Properties predicted by machine learning for possibly hypothetical materials

We ran ML-r2SCAN+rVV10 on a film of cubic ZrRh3(110) on cubic TiC(100) (remark: this method failed a lab check) and found that its work of interfacial separation is 3.63 J/m^2.
When a film of rhombohedral LaSb5O12(10-11) on hexagonal MgMoN2(10-10) is calculated with ML-r2SCAN+rVV10 (remark: this method failed a lab check), the work of interfacial separation is 1.69 J/m^2.
We ran ML-r2SCAN+rVV10 on Pm-3m ScPd3(100) on Fm-3m KCl(100), fit 2 (remark: this method failed a lab check) and found that its work of interfacial separation is 0.56 J/m^2.
When a film of rhombohedral Sb2Te3(0001) on trigonal Dy2O3(0001) is calculated with ML-r2SCAN+rVV10 (remark: this method failed a lab check), the work of interfacial separation is 0.33 J/m^2.
When a film of cubic CaF2(110) on HfO2(010) (Pbca) is calculated with ML-r2SCAN+rVV10 (remark: this method failed a lab check), the work of interfacial separation is 1.40 J/m^2.
When Pm-3m FeNi3(100) on C2/c Y2MoO6(010) is calculated with ML-r2SCAN+rVV10 (remark: this method failed a lab check), the work of interfacial separation is 1.84 J/m^2.
When a film of cubic BaSe(100) on cubic AlP(110) is calculated with ML-r2SCAN+rVV10 (remark: this method failed a lab check), the work of interfacial separation is 0.44 J/m^2.
We ran ML-r2SCAN+rVV10 on a film of orthorhombic CsO(010) on cubic SrO(100) (remark: this method failed a lab check) and found that its work of interfacial separation is 0.42 J/m^2.
When a film of hexagonal MoN(10-10) on tetragonal TaP(101) is calculated with ML-r2SCAN+rVV10 (remark: this method failed a lab check), the work of interfacial separation is 3.23 J/m^2.
When a film of monoclinic V2Se9(110) on hexagonal MoTe2(0001) is calculated with ML-r2SCAN+rVV10 (remark: this method failed a lab check), the work of interfacial separation is 0.22 J/m^2.
We ran ML-r2SCAN+rVV10 on a film of monoclinic SrBi2O4(100) on orthorhombic PtSi(011) (remark: this method failed a lab check) and found that its work of interfacial separation is 1.07 J/m^2.
We ran ML-r2SCAN+rVV10 on a film of cubic HfMo2(100) on cubic SrTe(100) (remark: this method failed a lab check) and found that its work of interfacial separation is 1.48 J/m^2.
We ran ML-r2SCAN+rVV10 on Pnma YF3(101) on Cc Cu2SnS3(010) (remark: this method failed a lab check) and found that its work of interfacial separation is 0.60 J/m^2.
When a film of cubic SrCl2(110) on orthorhombic Ba2ZnAs2(010) is calculated with ML-r2SCAN+rVV10 (remark: this method failed a lab check), the work of interfacial separation is 0.55 J/m^2.
When Pm-3m MgAg(110) on Fm-3m Rh(111) is calculated with ML-r2SCAN+rVV10 (remark: this method failed a lab check), the work of interfacial separation is 3.31 J/m^2.
When a film of cubic YN(100) on tetragonal BaSrTi2O6(110) [perovskite (100)] is calculated with ML-r2SCAN+rVV10 (remark: this method failed a lab check), the work of interfacial separation is 1.73 J/m^2.